All results below come from a machine-learned surrogate that estimates what the named method would give; none is a calculation or measurement. Some random noise has been added.

ML-estimated HSE06 predicts the trap binding energy (last interstitial only, all species neutral, positive if trapped) for an interstitial Ru atom held at a vacant site bordered by four Te in substitutional positions in diamond cubic silicon to be 0.6 eV.
Density functional theory with ML-estimated HSE06 puts the trapping energy (energy released when the neutral cluster binds one more neutral interstitial) for the Hf interstitial trapped by the Te4V cluster in diamond cubic silicon at 0.48 eV.
In this work, the E$_{b}$ for neutral pair from neutral constituents (energy cost of separating the pair) for Ga$_\text{Ge}$–Ti$_\text{Ge}$ in Ge at the ML-estimated HSE06 level is 0.0 eV.
For Co at a substitutional site neighboring Y at a substitutional site in Si-I, the ML-estimated HSE06 association energy (neutral defects, isolated defects minus complex) is 1.99 eV.
Note on a pair made of a substitutional Zn dopant and a substitutional Ba dopant (ZnSi–BaSi) in diamond cubic Si (Fd$\bar{3}$m): complex binding energy (positive if bound) for neutral pair from neutral constituents with ML-estimated HSE06 is about 2.24 eV.
Next is the complex formed by Zr at a substitutional site and Cd at a substitutional site in diamond cubic Si, where ML-estimated HSE06 puts the binding energy of the complex (> 0 is attractive) for neutral pair from neutral constituents at about 1.2 eV.
When the complex formed by a S dopant on a Ge site and a Cu dopant on a Si site in zincblende Si₀.₅Ge₀.₅ (F4̄3m, chemically ordered alloy) is treated with ML-estimated HSE06, the binding energy (neutral pair from neutral constituents, positive means attraction) is about 2.3 eV.
The E_bind for neutral pair from neutral constituents (energy cost of separating the pair) that ML-estimated HSE06 assigns to a pair made of a substitutional Be atom and a Zn interstitial defect in diamond cubic Si (Fd-3m) is 2.16 eV.
The pairing energy (> 0 is attractive) for neutral pair from neutral constituents for Cr on Si's site next to Zn on Si's site in diamond cubic Si (Fd-3m), according to ML-estimated HSE06, is 0.57 eV.
If ML-estimated HSE06 is used for the (Pt_Si–O_i) defect complex in diamond cubic Si (Fd-3m, #227), the resulting E_bind for neutral defects (positive = bound) is -0.1 eV.
ML-estimated HSE06 interstitial binding energy (relative to the existing neutral cluster and a distant neutral interstitial, positive if bound) for a vacancy decorated with one Te on adjacent substitutional sites in elemental silicon after capturing an extra vanadium atom between lattice sites: 3.3 eV.
Note that the ML-estimated HSE06 neutral-interstitial binding energy for the Ru_i defect held at a single AsV defect in diamond-cubic germanium (Fd-3m) is 3.7 eV.
The interstitial binding energy (relative to the existing neutral cluster and a distant neutral interstitial, positive if bound) that ML-estimated HSE06 assigns to a cluster of two Bi substituted next to a vacancy in diamond-cubic germanium with the Au_i defect attached is 3.11 eV.
